formula, symmetry, system, method, remark, (+1/0) charge transition level above the VBM [eV]
rhombohedral WBi₆O₁₂, R3̄, point defect V_O, ML-hybrid DFT (HSE06), further charges may be stable, 2.54
triclinic Au₂LiNaS₄, P1̄, point defect Naᵢ, ML-hybrid DFT (HSE06), further charges may be stable, 1.63
tetragonal MoCaO₄, I4₁/a, point defect Caᵢ, ML-r2SCAN with HSE06 band edges, further charges may be stable, 4.12
trigonal Nb₂MgBa₃O₉, P3̄m1, point defect Cl_O, ML-r2SCAN with HSE06 band edges, further charges may be stable, 3.88
trigonal Ca₄Tl₂Te₅, P3̄m1, point defect Br_Te, ML-r2SCAN+rVV10 with HSE06 band edges, further charges may be stable, 1.36
tetragonal BaSe₃, P4̄2₁m, point defect S_Se, ML-r2SCAN+rVV10 with HSE06 band edges, further charges may be stable, 0.13
monoclinic SnHf₃O₈, P2, point defect Cr_Hf, ML-hybrid DFT (HSE06), further charges may be stable, 1.24
monoclinic CoP₂, P2₁/c, point defect S_P, ML-r2SCAN with HSE06 band edges, further charges may be stable, 0.67
triclinic Ag₃Mg₃P₃Se₈S₄, P1̄, point defect Hᵢ, ML-DD-RSH-CAM, further charges may be stable, 1.59
Mg3ZnO4, P4/mmm, Al on Zn's site, ML-r2SCAN with HSE06 band edges, further charges may be stable, 4.52
trigonal GaPO₄, P3₁21, point defect Hᵢ, ML-r2SCAN with HSE06 band edges, further charges may be stable, 4.75
tetragonal SnIn₂MgAs₄, I4̄2m, point defect Sb_Sn, ML-hybrid DFT (HSE06), further charges may be stable, 0.92
monoclinic TaCaF₇, P2₁/m, point defect Mo_Ta, ML-r2SCAN with HSE06 band edges, further charges may be stable, 3.85
tetragonal BeCd₄Se₅, I4̄, point defect Y_Cd, ML-r2SCAN+rVV10 with HSE06 band edges, further charges may be stable, 1.96
orthorhombic TaScO₄, Pnc2, point defect Ti_Ta, ML-r2SCAN with HSE06 band edges, further charges may be stable, 0.82
monoclinic NbS₃, P2₁/c, point defect Cl_S, ML-r2SCAN+rVV10 with HSE06 band edges, further charges may be stable, 0.31
tetragonal Sr₄P₂O, I4/mmm, point defect V_P, ML-DD-RSH-CAM, further charges may be stable, 2.21
YPO4, I41/amd, O vacancy, ML-hybrid DFT (HSE06), further charges may be stable, 2.67
Ag2HgSiSe4, Pmn21, Hg on Ag's site, ML-hybrid DFT (HSE06), further charges may be stable, 1.03
monoclinic InBiTe, C2/m, point defect Inᵢ, ML-r2SCAN with HSE06 band edges, further charges may be stable, 0.89
rhombohedral Rh₂Ge₃Se₃, R3̄, point defect I_Se, ML-hybrid DFT (HSE06), further charges may be stable, 0.95
triclinic Ti₅Pb₅O₁₄, P1, point defect I_O, ML-DD-RSH-CAM, further charges may be stable, 0.80
orthorhombic CuYBaTe₃, Cmcm, point defect Mg_Cu, ML-r2SCAN+rVV10 with HSE06 band edges, further charges may be stable, 1.10
orthorhombic Sr₂BaO₃, Immm, point defect N_O, ML-hybrid DFT (HSE06), further charges may be stable, 0.87
Cu2InGaO4, P-3m1, Mg on Cu's site, ML-r2SCAN with HSE06 band edges, further charges may be stable, 1.79
CaSi7N10, Cmce, interstitial Si, ML-r2SCAN with HSE06 band edges, further charges may be stable, 3.41
DyHfN2I, P3m1, interstitial N, ML-hybrid DFT (HSE06), further charges may be stable; 4f levels left out, 0.38
monoclinic SiS₂, P2₁/c, point defect P_S, ML-r2SCAN+rVV10 with HSE06 band edges, further charges may be stable, 1.00
cubic IrP₃, Im3̄, point defect Si_P, ML-hybrid DFT (HSE06), further charges may be stable, 0.01
monoclinic Re₈H₁₂I₂O₄, P2₁/c, point defect V_I, ML-hybrid DFT (HSE06), further charges may be stable, 1.61
tetragonal AlInN₂, I4̄2d, point defect Sn_In, ML-r2SCAN with HSE06 band edges, further charges may be stable, 2.56
monoclinic GeS₂, P2₁/c, point defect Sb_Ge, ML-hybrid DFT (HSE06), further charges may be stable, 1.77